All results below come from a machine-learned surrogate that estimates what the named method would give; none is a calculation or measurement. Some random noise has been added.

Density functional theory with estimated DFT-HSE06 puts the E_bind (isolated defects minus complex) for neutral pair from neutral constituents for Sc on Si's site next to interstitial W in ZrSiO4 (I41/amd) at 6.0 eV.
The entry for the aluminum-scandium pair (Alᵢ–Scᵢ) in CuAu-I ordered InGaAs₂ (P4̄m2, #115, long-range-ordered alloy) records the estimated DFT-HSE06 binding energy of the complex (positive means attraction) for neutral pair from neutral constituents as 0.25 eV.
Our estimated DFT-HSE06 estimate of the binding energy (positive if they attract) (between neutral defects) for the Ru–Mo complex (Ru_i–Mo_In) in bixbyite In2O3 (Ia-3, #206) is 0.1 eV.
[estimated DFT-HSE06] The binding energy (positive if they attract) (between neutral defects) for the Cu-C pair (Cu_Zn–C_i) in ZnSe is 1.6 eV.
